Estimates for ideal, clean interfaces

- film of LaMg(110) on CoPt(001): ML-r²SCAN+rVV10 work of separation 3.8 J/m²